Estimates for ideal, clean interfaces

When P4/mmm Ba2Nb5O9(001) on Fd-3m C(110) is calculated with estimated r²SCAN+rVV10 (remark: this method failed a lab check: work of separation), the work of separation per unit area is 2.75 J/m². We ran estimated r²SCAN+rVV10 on a film of Sn(100) on V-ended A15-structured V3Si(001) (remark: this method has passed no lab check, and failed one on pairs that react) and found that its interface separation energy is 2.66 J/m². We ran estimated r²SCAN+rVV10 on cubic CoSi(100) with a tetragonal Zr9S2(001) overlayer and found that its work of separation per unit area is 3.93 J/m². We ran estimated r²SCAN+rVV10 on trigonal Hf2N2S(0001) with a hexagonal Re(10-10) overlayer (remark: this method failed a lab check: work of separation) and found that its work of separation per unit area is 2.85 J/m². We ran estimated r²SCAN+rVV10 on hexagonal Re(10-10) with a rhombohedral Ti8C5(01-15) overlayer and found that its work of separation per unit area is 3.99 J/m². When tetragonal Ba3In2O6(001) with a hexagonal close-packed Os(10-10) overlayer is calculated with estimated r²SCAN+rVV10 (remark: this method failed a lab check: work of separation), the work of separation per unit area is 1.95 J/m². We ran estimated r²SCAN+rVV10 on P4/mmm TiAl(001) on Fd-3m SrPd2(110) and found that its work of separation per unit area is 3.46 J/m². When tetragonal CoPt(001) with an orthorhombic Pd3Te2(010) overlayer is calculated with estimated r²SCAN+rVV10, the work of separation per unit area is 3.01 J/m². We ran estimated r²SCAN+rVV10 on orthorhombic Ag3AsS4(010) with a cubic HfC(100) overlayer (remark: this method failed a lab check: work of separation) and found that its work of separation per unit area is 1.27 J/m². We ran estimated r²SCAN+rVV10 on P63/mmc VP(10-10) on P-3m1 Ta2C(0001) and found that its work of separation per unit area is 4.03 J/m². We ran estimated r²SCAN+rVV10 on cubic RbF(100) with a tetragonal Ba2HfS4(001) overlayer and found that its work of separation per unit area is 0.36 J/m². When rhombohedral TlSbTe2(10-14) with a D03-ordered Fe3Al(100) overlayer is calculated with estimated r²SCAN+rVV10 (remark: this method failed a lab check: work of separation), the work of separation per unit area is 2.39 J/m². We ran estimated r²SCAN+rVV10 on scheelite-type CaZnF4(001) with a cubic LaH2(111) overlayer (remark: this method failed a lab check: work of separation) and found that its work of separation per unit area is 0.94 J/m². We ran estimated r²SCAN+rVV10 on Fm-3m YSb(100) on Fm-3m TaC(100) and found that its work of separation per unit area is 1.07 J/m². When Fd-3m LaNi2(110) on I-4 Ni3P(100) is calculated with estimated r²SCAN+rVV10, the work of separation per unit area is 3.03 J/m². We ran estimated r²SCAN+rVV10 on P4mm BaTiO3(100) on P4/nmm PbClF(001) and found that its work of separation per unit area is 0.79 J/m². We ran estimated r²SCAN+rVV10 on cubic BaSe(100) with a tetragonal ZrS(001) overlayer (remark: this method failed a lab check: work of separation) and found that its work of separation per unit area is 0.41 J/m². When cubic YSb(100) with a tetragonal Mo5Si3(100) overlayer is calculated with estimated r²SCAN+rVV10, the work of separation per unit area is 2.37 J/m². When hexagonal VB2(10-12) with a trigonal Ni2In3(01-11) overlayer is calculated with estimated r²SCAN+rVV10, the work of separation per unit area is 3.07 J/m². We ran estimated r²SCAN+rVV10 on P63/mmc Ti2GaC(0001) on P63/mmc Hf(0001) and found that its work of separation per unit area is 4.41 J/m². We ran estimated r²SCAN+rVV10 on trigonal Pr2O2Se(0001) with a hexagonal Ti2AlC(0001) overlayer (remark: this method failed a lab check: work of separation) and found that its work of separation per unit area is 2.27 J/m². When P-31m Ta2N(10-10) on R-3m B6O(01-12) is calculated with estimated r²SCAN+rVV10 (remark: this method failed a lab check: work of separation), the work of separation per unit area is 4.37 J/m². When Pm-3n V3Sn(110) on Fm-3m Co2FeAl(110) is calculated with estimated r²SCAN+rVV10, the work of separation per unit area is 5.02 J/m². We ran estimated r²SCAN+rVV10 on I4/m Ti5Se4(100) on P-3m1 CaZn2P2(0001) (remark: this method failed a lab check: work of separation) and found that its work of separation per unit area is 0.49 J/m². When hexagonal Y5Ge3(0001) with an orthorhombic PtSi(101) overlayer is calculated with estimated r²SCAN+rVV10, the work of separation per unit area is 3.09 J/m². When I4/m Ti5Se4(100) on P63/mmc Ru(10-11) is calculated with estimated r²SCAN+rVV10, the work of separation per unit area is 2.39 J/m². When tetragonal Zr2Si(001) with a tetragonal Mn2Au(001) overlayer is calculated with estimated r²SCAN+rVV10, the work of separation per unit area is 3.44 J/m². When Fm-3m CaF2(110) on Pnma CaSnO3(010) is calculated with estimated r²SCAN+rVV10, the work of separation per unit area is 1.17 J/m². When cubic Cs2PbCl6(111) with a trigonal SrMg2As2(0001) overlayer is calculated with estimated r²SCAN+rVV10, the work of separation per unit area is 1.12 J/m². When tetragonal ZrSiS(001) with a monoclinic MoO2(100) overlayer is calculated with estimated r²SCAN+rVV10, the work of separation per unit area is 0.55 J/m². When cubic RuAl(111) with an orthorhombic Cu2SnTe3(010) overlayer is calculated with estimated r²SCAN+rVV10, the work of separation per unit area is 2.71 J/m². When trigonal MgI2(0001) with a fcc Cu(111) overlayer is calculated with estimated r²SCAN+rVV10 (remark: this method failed a lab check: work of separation), the work of separation per unit area is 0.34 J/m².